| compound | space group | case | functional | remark | result |
|---|---|---|---|---|---|
| Bi2OS2 | Cmc21 | at 300 K | ML-DFT-r2SCAN | - | isotopically pure lattice thermal conductivity 1.3 W/(m K) |
| crystalline Zr$_{3}$Hf/a-HfSiO$_{4}$ interface, interfacial oxygen 2 nm⁻² | - | - | ML-DFT-r2SCAN | a learned potential made the glass; this method failed a lab check | effective work function (EWF) 3.9 eV |
| In4 Pd3 | I4/mmm, No. 139 | (107) facet | ML-DFT-r2SCAN | - | vacuum work function 4.3 eV |
| Ba2Hg3O8 | C2/m | (100) surface, from the bulk band edges | ML-r2SCAN+U | - | VBM depth below vacuum 4.4 eV |